Estimated by a model fitted to DFT

[ML-estimated r2SCAN+rVV10] ZrGe(001) on top of Au(111): work of separation = 2.26 J/m²
[ML-estimated r2SCAN+rVV10] Ta2O5(100) on top of SnWO4(010): work of separation = 0.78 J/m²
[ML-estimated r2SCAN+rVV10] hexagonal Co(10-10) on top of Cu2HgGeS4(001) (remark: this method failed a lab check: work of separation): work of separation = 2.18 J/m²
[ML-estimated r2SCAN+rVV10] C2/m Ta2Te3(20-1) on P21212 Pd7Se4(100): work of separation = 1.04 J/m²
[ML-estimated r2SCAN+rVV10] Fd-3m LaNi2(111) on Fd-3m LiGa(111): work of separation = 1.81 J/m²
[ML-estimated r2SCAN+rVV10] Pnma LaYO3(100) on Pnma LaInO3(001): work of separation = 2.38 J/m²
[ML-estimated r2SCAN+rVV10] Ta2Ni(110) on top of TiAl(101): work of separation = 4.8 J/m²
[ML-estimated r2SCAN+rVV10] Tc(0001) on top of Mg2Sn(111) (remark: this method failed a lab check: work of separation): work of separation = 2.26 J/m²
[ML-estimated r2SCAN+rVV10] Ce(001) on NaTaO3(010) (orthorhombic perovskite structure) (remark: this method failed a lab check: a work of adhesion's change between two substrates): work of separation = 1.13 J/m²
[ML-estimated r2SCAN+rVV10] Fm-3m ZrN(100) on P42/mnm TiO2(100) (remark: this method failed a lab check: work of separation): work of separation = 1.6 J/m²
[ML-estimated r2SCAN+rVV10] Ga2Se3(010) on top of Li3N(10-10): work of separation = 1.69 J/m²
[ML-estimated r2SCAN+rVV10] TiRu(100) on top of Sb2Te3(0001) (remark: this method failed a lab check: work of separation): work of separation = 2.53 J/m²